Surrogate-model predictions

surrogate HSE06 run on wurtzite AlN, substitutional Ga on the Al site immediately neighbouring a single Mn atom replacing Al finished: stabilization energy of the pair in Ga_Al(0) + Mn_Al(-1) → Ga_Al–Mn_Al(-1) = -0.04 eV
surrogate r2SCAN run on SiC (space group P63mc), vacancy-mediated In diffusion, 4H, on Si's site, paired with a vacancy of Si, charge +1 finished: diffusion barrier = 6.33 eV